crystal	symmetry	method	Debye temperature [K]
Sr2Pd3InP4	P-4m2	ML-r2SCAN meta-GGA	292
LuCo4B4	#137	ML-r2SCAN meta-GGA	574
Ni2Ta2O7	#1	ML-r2SCAN+U	461
V2Pd3Ca	#99	ML-r2SCAN meta-GGA	302
HfZrTi2Si2	I4mm	ML-r2SCAN meta-GGA	449
Sc6Se5Te	#12	ML-r2SCAN meta-GGA	338
Y2Ni2Mo3	#12	ML-r2SCAN meta-GGA	334
La4GaSi3	#25	ML-r2SCAN meta-GGA	303
VGaPt2	#119	ML-r2SCAN meta-GGA	329
Hg3AsSe4Cl	P42/m	ML-r2SCAN meta-GGA	146
CaZn13	Fm-3c	ML-r2SCAN meta-GGA	371
CaCo5SnAsP3	#139	ML-r2SCAN meta-GGA	454
Zr2AgZn	#123	ML-r2SCAN meta-GGA	250
YSi3Ca4	#166	ML-r2SCAN meta-GGA	385
YCu6O8Br	#225	ML-r2SCAN meta-GGA	460
SrCaLi2P2	#164	ML-r2SCAN meta-GGA	461
VAu2IrO4	P-3m1	ML-r2SCAN+U	329
LiPtSi3Sn2	#194	ML-r2SCAN meta-GGA	305
YFeCuZn2	I-4m2	ML-r2SCAN meta-GGA	252
Ta4FeAg	#124	ML-r2SCAN meta-GGA	278
TiMn3W4Se8S8	P-1	ML-r2SCAN+rVV10	243
Sr2Au4GaGe3	#147	ML-r2SCAN meta-GGA	193
Ca2Si6C3SeO23	#15	ML-r2SCAN meta-GGA	477
Cd2HgSb4As2	#59	ML-r2SCAN meta-GGA	176
Zr3NbRu2	#123	ML-r2SCAN meta-GGA	361
La8Ga5Cu7Rh2	#25	ML-r2SCAN meta-GGA	208
La2AcNiSr4	#38	ML-r2SCAN meta-GGA	140
MoIrPt6	#12	ML-r2SCAN meta-GGA	316
Y2Rh3CuGa4	#115	ML-r2SCAN meta-GGA	205
ScZnSi3	#65	ML-r2SCAN meta-GGA	488
YHfRh	#12	ML-r2SCAN meta-GGA	238
MgSb3IrAu	#123	ML-r2SCAN meta-GGA	176